1. CCl₂F₂ [Fdd2, no. 43]: ML-HSE06 reflectance below the gap 0.036
2. MgSnAsP [I2₁2₁2₁, no. 24]: ML-r2SCAN reflectance below the gap 0.25
3. Tl₃BiS₃ [P2₁/m, no. 11]: ML-HSE06 reflectance below the gap 0.29
4. LaNbO4 [C2/c]: ML-HSE06 reflectance below the gap 0.12
5. Cs₃NO₄ [R3, no. 146]: ML-HSE06 reflectance below the gap 0.056
6. KGaP₄O₁₂ [C2/m, no. 12]: ML-HSE06 reflectance below the gap 0.043
7. HfOSe [P4/nmm, no. 129]: ML-r2SCAN reflectance below the gap 0.25
8. Ba4Ir3PO12 [R-3m]: ML-r2SCAN reflectance below the gap 0.23
9. TlCdS₂Br [C2/m, no. 12]: ML-r2SCAN reflectance below the gap 0.19
10. Y2InSbO7 [Imma]: ML-r2SCAN reflectance below the gap 0.11
11. Li₄Zn₇CdRe₄N₁₆ [P2₁/m, no. 11]: ML-HSE06 reflectance below the gap 0.16
12. Cu₂Mn₃Te₄ [Pna2₁, no. 33]: ML-r2SCAN and r2SCAN+rVV10 reflectance below the gap 0.26
13. Ba2Sr5Ca3O10 [P-1]: ML-r2SCAN reflectance below the gap 0.10
14. MgSnWO6 [P42nm]: ML-HSE06 reflectance below the gap 0.12
15. HfPdO₄ [I4₁/a, no. 88]: ML-r2SCAN reflectance below the gap 0.23
16. BaPb₂V₂O₈ [P3̄, no. 147]: ML-HSE06 reflectance below the gap 0.10